Machine-learning estimates, not calculations

We ran estimated r2SCAN+rVV10 on orthorhombic Pd₃S(111) on bcc Nb(110) and found that its work of separation per unit area is 4.12 J m-2. When tetragonal TiSb₂(110) on monoclinic NbTe₂(201̄) is calculated with estimated r2SCAN+rVV10, the work of separation per unit area is 0.76 J m-2.